Estimated by a model fitted to DFT

compound & system & theory & remark & result \\
\hline
m-HfO$_{2}$ & $\mathrm{O_{i}}$–$\mathrm{Va_{Hf}}$ pair & ML-estimated HSE & - & binding energy (positive if they attract) (between neutral defects) 1.94 eV \\
monoclinic ZrO$_{2}$ & $\mathrm{W_{Zr}}$–$\mathrm{Nb_{Zr}}$ pair & ML-HSE & shallow levels aren't counted & transition level below conduction band (+3/+2) 2.36 eV \\